Estimated by a model fitted to DFT

* gallium(III) arsenide (GaAs), F_i diffusion, charge state +1: ML-r2SCAN meta-GGA migration barrier 1.25 eV
* β-silicon nitride, interstitial vanadium diffusion, charge state +3: ML-estimated HSE06 hybrid DFT migration barrier 0.74 eV
* 3C-silicon carbide, vacancy-mediated Sr diffusion on the Si sublattice, charge state +2: surrogate HSE06 hybrid DFT migration barrier 5.77 eV
* Si2N2O (space group Cmc21), Ba migration by the interstitial mechanism, orthorhombic, charge +2: estimated HSE06 hybrid DFT migration barrier 1.37 eV
* ZnSe (space group F-43m), As migration by the vacancy mechanism, zinc-blende, on Se's site, paired with a vacancy of Se, charge +1: estimated r2SCAN meta-GGA migration barrier 1.62 eV
* tetragonal stannous oxide, interstitial vanadium diffusion, charge state +2: ML-estimated r2SCAN meta-GGA migration barrier 0.94 eV
* silicon (Si), vacancy-mediated As diffusion on the Si sublattice, charge state -2: surrogate HSE06 hybrid DFT migration barrier 1.15 eV
* TiO2 (space group I41/amd), Au migration by the interstitial mechanism, anatase, charge +2: surrogate r2SCAN meta-GGA migration barrier 1.35 eV